Surrogate-model predictions

Task: estimate the surrogate HSE06 hybrid DFT result for the Cl_i–N_O complex in tetragonal SrTiO3 (I4/mcm).
Answer: binding energy of the complex for Fermi energy at mid-gap (isolated defects minus complex) 0.42 eV

Q: What does ML-predicted HSE06 hybrid DFT give for Sc on Be's site next to interstitial Cu in wurtzite BeO (P63mc)?
A: The binding energy of the complex for Sc_Be⁺ + Cu_i⁻ → (Sc_Be–Cu_i)⁰ (isolated defects minus complex) is 2.64 eV.

Task: estimate the ML-HSE06 hybrid DFT result for B on Ge's site next to Li on Ge's site in zinc-blende SiGe (F-43m) (an ordered alloy).
Answer: binding energy of the complex for Fermi energy at the valence band edge (isolated defects minus complex) 0.5 eV

Task: estimate the ML-predicted HSE06 hybrid DFT result for the Fe_i–S_Si complex in Si.
Answer: binding energy of the complex for S_Si⁺ + Fe_i⁺ → (S_Si–Fe_i)²⁺ (isolated defects minus complex) 0.31 eV